{"compound": "Zn3SeS2", "space_group": "Cmc21", "method": "ML-r2SCAN+rVV10 and r2SCAN", "largest shear thickness coupling k2 [%]": 0.2}
{"compound": "IrOF", "space_group": "P3m1", "method": "ML-r2SCAN+rVV10 and r2SCAN", "largest shear thickness coupling k2 [%]": 3.3}